ML-r²SCAN+rVV10 with HSE06 band edges gives the cubic K<sub>3</sub>OI(100)/orthorhombic FeSe<sub>2</sub>(001) interface a conduction offset (film less substrate) of -0.14 eV. ML-r2SCAN gives Hf<sub>2</sub>GeSi (P2<sub>1</sub>/m) a reflectance (633 nm) of 51.9 %. ML-r²SCAN+rVV10 gives Sc<sub>2</sub>AlGa<sub>3</sub>Te<sub>2</sub>SeS<sub>3</sub> (P3m1) a longitudinal sound speed of 3.85 km/s. ML-DD-RSH-CAM predicts that C on O's site in AgRuO(AsO4) (C2/c) (remark: further charges may be stable) has a transition level below conduction band (+1/0) of 1.31 eV. ML-r²SCAN+U shifted to the HSE06 gap gives KCoRhF<sub>6</sub> (P312) a Abbe number of 41.4. ML-r²SCAN+rVV10 predicts that TiCuBi (Pmma) has a magnetisation of 0.011 T. ML-r²SCAN+rVV10 gives Cs<sub>3</sub>NaAg<sub>2</sub>Se<sub>12</sub> (P3) a Young's modulus of 20.3 GPa. ML-r2SCAN predicts that Y<sub>2</sub>Zn<sub>3</sub>Ga<sub>5</sub> (P-4m2) has a least unscreened plasma energy over polarisations of 2.99 eV.